# Neural-network predictions for known or invented materials

Task: estimate the ML-r2SCAN meta-GGA result for orthorhombic intermetallic Ti3Ga5Pt4Rh (No. 69).
Answer: mean imaginary dielectric constant ε₂ due to interband transitions at wavelengths of 800 to 2500 nm 35.3

Task: estimate the ML-r2SCAN meta-GGA result for trigonal Zr4Mn3NbZnAu3 (No. 147).
Answer: mean imaginary dielectric constant ε₂ due to interband transitions at wavelengths of 800 to 2500 nm 42.6

Q: What does ML-r2SCAN meta-GGA give for monoclinic hafnium scandium niobium nitride HfScNb2N4 (No. 10)?
A: The mean imaginary dielectric constant ε₂ due to interband transitions at wavelengths of 800 to 2500 nm is 32.7.

Task: estimate the ML-r2SCAN meta-GGA result for tetragonal intermetallic SnPd8 (No. 139).
Answer: mean imaginary dielectric constant ε₂ due to interband transitions at wavelengths of 800 to 2500 nm 42.4